# Learned estimates of DFT results for known or invented materials (not calculations)

With ML-r²SCAN, we obtain for amorphous SiO2/HfO2 with an oxide layer of 75% Tb and 25% Nb (remark: a learned potential made the glass; this method failed a lab check; the HfO2 is largely crystalline) a threshold shift of -0.285 V.

With ML-r²SCAN, we obtain for (Te,Gd)Ox-inserted amorphous SiO₂/HfO₂ (inserted cations: 75% Te, 25% Gd) (remark: a learned potential made the glass; this method failed a lab check; the HfO2 is largely crystalline) a threshold shift of -0.711 V.

With ML-r2SCAN+rVV10, we obtain for a-La₁₇.₉Si₁₃.₂Pb₇.₈O₆₁.₁ (remark: a learned potential made the glass) a Young's modulus of 63 GPa.

Calculations on the (100) surface of SnSi2O2 (Cmc21) with ML-r²SCAN yield an ionization potential of 5.29 eV.